crystal; symmetry; case; theory; remark; result
Sc2AlGa8; P4/mmm; (113) surface; ML-r²SCAN; -; vacuum work function 4.22 eV
a-HfSiO₄ with a W₃Zr overlayer, interfacial oxygen 2 nm⁻²; -; -; ML-r²SCAN; a learned potential made the glass; unrelaxed work of separation 2.15 J m⁻²
Cu₃La₂Ni₃; R3̄m, no. 166; -; ML-r²SCAN; -; shear modulus μ 27.6 GPa
Ca4Si2O7F2; P21/c; Co on Ca's site, in the growth that favours it most; ML-r2SCAN with HSE06 band edges; further charges may be stable; formation energy (EF = Eg/2) 0.87 eV